Estimated by a model fitted to DFT

{"formula": "Im-3m Cr(100) on I4/mmm Bi2O2Te(103)", "xc": "ML-r²SCAN+rVV10", "remark": "this method failed a lab check: work of separation", "work per unit area to separate the interface into two free surfaces [J m⁻²]": 2.16}
{"formula": "orthorhombic Ta5B6 (010) on monoclinic Nb2Se (100)", "xc": "ML-r²SCAN+rVV10", "work per unit area to separate the interface into two free surfaces [J m⁻²]": 3.59}
{"formula": "tetragonal Nb3B2 (100) on B2 LiTl (100)", "xc": "ML-r²SCAN+rVV10", "work per unit area to separate the interface into two free surfaces [J m⁻²]": 2.1}
{"formula": "hexagonal NbAu2 (11-20) on cubic GaAs (111)B", "xc": "ML-r²SCAN+rVV10", "remark": "this method failed a lab check: work of separation", "work per unit area to separate the interface into two free surfaces [J m⁻²]": 2.11}
{"formula": "TiSi2 (001) [Fddd] on cubic TiIr3 (111)", "xc": "ML-r²SCAN+rVV10", "work per unit area to separate the interface into two free surfaces [J m⁻²]": 5.3}
{"formula": "tetragonal FePt (100) on orthorhombic Pd7Se4 (100)", "xc": "ML-r²SCAN+rVV10", "work per unit area to separate the interface into two free surfaces [J m⁻²]": 2.93}
{"formula": "hexagonal MoP (0001) on cubic RbCl (100)", "xc": "ML-r²SCAN+rVV10", "remark": "this method failed a lab check: work of separation", "work per unit area to separate the interface into two free surfaces [J m⁻²]": 0.51}
{"formula": "tetragonal Rb2CaH4 (001) on cubic SrTiO3 (100)", "xc": "ML-r²SCAN+rVV10", "work per unit area to separate the interface into two free surfaces [J m⁻²]": 0.54}
{"formula": "I4/mcm Nb5Si3(110) on P42/mnm ZnF2(100)", "xc": "ML-r²SCAN+rVV10", "remark": "this method failed a lab check: work of separation", "work per unit area to separate the interface into two free surfaces [J m⁻²]": 1.87}
{"formula": "cubic V3Sb (111) on hexagonal LaGa2 (10-11)", "xc": "ML-r²SCAN+rVV10", "work per unit area to separate the interface into two free surfaces [J m⁻²]": 2.8}
{"formula": "cubic NiMnSb (110) on cubic ThO2 (110)", "xc": "ML-r²SCAN+rVV10", "remark": "this method failed a lab check: work of separation", "work per unit area to separate the interface into two free surfaces [J m⁻²]": 1.73}
{"formula": "Fm-3m Ca(110) on I4/mmm TaNi2(110)", "xc": "ML-r²SCAN+rVV10", "work per unit area to separate the interface into two free surfaces [J m⁻²]": 2.28}
{"formula": "P63/mcm Y5Si3(0001) on Pm-3m HoRh(111)", "xc": "ML-r²SCAN+rVV10", "work per unit area to separate the interface into two free surfaces [J m⁻²]": 3.35}
{"formula": "face-centered cubic Pt (100) on orthorhombic BiInO3 (100)", "xc": "ML-r²SCAN+rVV10", "remark": "this method failed a lab check: work of separation", "work per unit area to separate the interface into two free surfaces [J m⁻²]": 1.74}
{"formula": "cubic PbTiO3 (100) on trigonal Sm2O2Se (01-11)", "xc": "ML-r²SCAN+rVV10", "work per unit area to separate the interface into two free surfaces [J m⁻²]": 1.43}
{"formula": "hexagonal Hf5Ge3 (10-10) on orthorhombic perovskite NdGaO3 (001)", "xc": "ML-r²SCAN+rVV10", "remark": "this method failed a lab check: work of separation", "work per unit area to separate the interface into two free surfaces [J m⁻²]": 3.12}
{"formula": "body-centered cubic Ta (111) on tetragonal Sn (110)", "xc": "ML-r²SCAN+rVV10", "work per unit area to separate the interface into two free surfaces [J m⁻²]": 3.41}
{"formula": "P6/mmm VB2(10-12) on I-42d AgGaSe2(101)", "xc": "ML-r²SCAN+rVV10", "remark": "this method failed a lab check: work of separation", "work per unit area to separate the interface into two free surfaces [J m⁻²]": 2.33}
{"formula": "cubic ZrC (100) on tetragonal HfH2 (101)", "xc": "ML-r²SCAN+rVV10", "work per unit area to separate the interface into two free surfaces [J m⁻²]": 2.16}
{"formula": "Fm-3m ZrN(100) on Fm-3m CeO2(111)", "xc": "ML-r²SCAN+rVV10", "remark": "this method failed a lab check: work of separation", "work per unit area to separate the interface into two free surfaces [J m⁻²]": 2.45}
{"formula": "hexagonal LiO (0001) on orthorhombic KCuO2 (110)", "xc": "ML-r²SCAN+rVV10", "work per unit area to separate the interface into two free surfaces [J m⁻²]": 1.36}
{"formula": "A15 W (110) on cubic Lu2Ti2O7 (110)", "xc": "ML-r²SCAN+rVV10", "remark": "this method failed a lab check: work of separation", "work per unit area to separate the interface into two free surfaces [J m⁻²]": 1.99}
{"formula": "Pnma TiSi(210) on Pm-3m LuPd(110)", "xc": "ML-r²SCAN+rVV10", "work per unit area to separate the interface into two free surfaces [J m⁻²]": 2.46}
{"formula": "orthorhombic Y3Ge4 (001) on trigonal CaZn2P2 (0001)", "xc": "ML-r²SCAN+rVV10", "remark": "this method failed a lab check: work of separation", "work per unit area to separate the interface into two free surfaces [J m⁻²]": 1.36}
{"formula": "body-centered cubic Li (110) on cubic CsCl (100)", "xc": "ML-r²SCAN+rVV10", "remark": "this method failed a lab check: work of separation", "work per unit area to separate the interface into two free surfaces [J m⁻²]": 0.44}
{"formula": "tetragonal RbN3 (001) on half-Heusler YPtSb (100)", "xc": "ML-r²SCAN+rVV10", "work per unit area to separate the interface into two free surfaces [J m⁻²]": 0.83}
{"formula": "orthorhombic HfSi2 (010) on cubic Xe (111)", "xc": "ML-r²SCAN+rVV10", "remark": "this method failed a lab check: work of separation", "work per unit area to separate the interface into two free surfaces [J m⁻²]": 0.19}
{"formula": "orthorhombic Pd3Te2 (010) on hexagonal CuScO2 (11-20)", "xc": "ML-r²SCAN+rVV10", "remark": "this method failed a lab check: work of separation", "work per unit area to separate the interface into two free surfaces [J m⁻²]": 0.94}
{"formula": "hexagonal ZnO (11-20) on B2 TlCl (110)", "xc": "ML-r²SCAN+rVV10", "work per unit area to separate the interface into two free surfaces [J m⁻²]": 0.6}
{"formula": "Im-3m V(100) on Pm-3m ThRh3(110)", "xc": "ML-r²SCAN+rVV10", "work per unit area to separate the interface into two free surfaces [J m⁻²]": 5.74}
{"formula": "tetragonal Mo5Si3 (100) on cubic Ir (111)", "xc": "ML-r²SCAN+rVV10", "work per unit area to separate the interface into two free surfaces [J m⁻²]": 5.02}
{"formula": "tetragonal Ni3P (101) on cubic Laves phase MgCu2 (111)", "xc": "ML-r²SCAN+rVV10", "work per unit area to separate the interface into two free surfaces [J m⁻²]": 3.03}